Surrogate-model predictions

1. I4/mmm ZrH2(101) on Fm-3m TbAs(100): ML-estimated r2SCAN+rVV10 work of separation 1.56 J/m²
2. rhombohedral TlBiS2(0001)/orthorhombic Rb2PtS2(011) junction: ML-estimated r2SCAN+rVV10 work of separation 0.32 J/m²
3. Im-3m W(110) on Pca21 HfO2(100): ML-estimated r2SCAN+rVV10 (remark: this method failed a lab check: work of separation) work of separation 2.18 J/m²
4. P4/mmm NbIr(100) on Fm-3m MgSe(100): ML-estimated r2SCAN+rVV10 (remark: this method failed a lab check: work of separation) work of separation 2.04 J/m²